Approximate values from a learned model for materials that may not exist (not calculations)

formula  space group  functional  result
trigonal Rb3InNb2O8  No. 164  ML-r2SCAN  mean electron mass 0.71 electron masses
AuIn2(111)/BiOCl monolayer junction  -  ML-r²SCAN+rVV10  unrelaxed work of separation 0.27 J/m²